{"formula": "BiI3", "sg": "P312, #149", "xc": "ML-r2SCAN+U+rVV10 and HSE06", "static dielectric constant": 12.7}
{"formula": "CsMnSb", "sg": "P4/nmm, #129", "xc": "ML-r2SCAN and r2SCAN+rVV10", "static dielectric constant": 10.5}
{"formula": "Ca2ScMoO6", "sg": "P21/c", "xc": "ML-r2SCAN+U and HSE06", "static dielectric constant": 30.8}
{"formula": "BaBi2O4", "sg": "C2/c, #15", "xc": "ML-r2SCANh", "static dielectric constant": 14.3}
{"formula": "CsKCrO4", "sg": "P3", "xc": "ML-DFT-r2SCAN", "static dielectric constant": 6.46}
{"formula": "C6H15N3O7", "sg": "P21, #4", "xc": "ML-r2SCAN0", "static dielectric constant": 4.20}
{"formula": "TlBaTiNbO6", "sg": "C2/c, #15", "xc": "ML-r2SCANh", "static dielectric constant": 89}
{"formula": "Ba3Be4Si4B4O21", "sg": "Pc, #7", "xc": "ML-DFT-r2SCAN", "static dielectric constant": 8.9}
{"formula": "BeMn2F6", "sg": "P2/c, #13", "xc": "ML-r2SCAN+U and HSE06", "static dielectric constant": 6.6}
{"formula": "Lu2MoSeS2O12", "sg": "P-1", "xc": "ML-DFT-r2SCAN", "static dielectric constant": 9.1}
{"formula": "CsH2PO4", "sg": "P21/c", "xc": "ML-r2SCAN and HSE06", "static dielectric constant": 5.84}
{"formula": "Cs2RbBi24P3O45", "sg": "Pmm2, #25", "xc": "ML-DFT-r2SCAN", "static dielectric constant": 32.0}
{"formula": "Al4SnS7", "sg": "Pc, #7", "xc": "ML-DFT-r2SCAN", "static dielectric constant": 11.6}
{"formula": "V4SiAg4Ge3O20", "sg": "P21, #4", "xc": "ML-DFT-r2SCAN", "static dielectric constant": 9.3}
{"formula": "La5AlTe8", "sg": "I-4, #82", "xc": "ML-r2SCAN and r2SCAN+rVV10", "static dielectric constant": 30.0}
{"formula": "Li6CuB4O10", "sg": "P1, #1", "xc": "ML-DFT-r2SCAN", "static dielectric constant": 6.30}